{"formula": "monolayer α-In2Se3 (tetrahedral In down) on NiSi2(111)", "xc": "ML-r2SCAN+rVV10 with HSE06 band edges", "remark": "this method failed a lab check", "electron barrier [eV]": 0.5}
{"formula": "tetragonal Ba2NiSb2", "sg": "I4_1md, tetragonal", "xc": "ML-DFT-PBEsol", "shear modulus [GPa]": 21}
{"formula": "monoclinic Y3ZnBiS7", "sg": "P2_1/m, monoclinic", "case": "S vacancy diffusion, ion charge: -2, path: the easiest", "xc": "ML-HSE06 on a learned potential's paths", "migration barrier [eV]": 1.0}
{"formula": "amorphous zirconium gallium yttrium oxide (Ga/(Zr+Ga+Y) = 0.24, Y/(Zr+Ga+Y) = 0.08)", "xc": "ML-r2SCAN+rVV10", "remark": "a learned potential made the glass", "formation energy [eV/atom]": -3.3}
{"formula": "amorphous SiO2/HfO2 with an oxide layer of 75% Sr and 25% Li", "xc": "ML-DFT-r2SCAN", "remark": "a learned potential made the glass; this method failed a lab check; the HfO2 is largely crystalline", "threshold shift [V]": -1.13}
{"formula": "Zr2Si on a SiGe(110) substrate", "xc": "ML-r2SCAN with HSE06 band edges", "remark": "this method failed a lab check", "electron barrier [eV]": 0.6}
{"formula": "Al2Ga9Ge3P4", "sg": "P63/mmc", "case": "neutral Al vacancy, Al-rich", "xc": "ML-DFT-r2SCAN", "formation energy [eV]": 0.9}
{"formula": "Rb3CrCl6", "sg": "R-3c", "xc": "ML-r2SCAN+U", "mean electron effective mass [electron masses]": 10}